Formula & Symmetry & System & Theory & Ionization potential (IP) [eV] \\
\hline
La3WO6(BO3) & P63 & (11-20) surface, from the bulk band edges & ML-HSE06 & 5.98 \\
Ag$_2$MgSnS$_4$(001) surface & I-42m & from the bulk band edges & ML-r²SCAN+rVV10 & 5.43 \\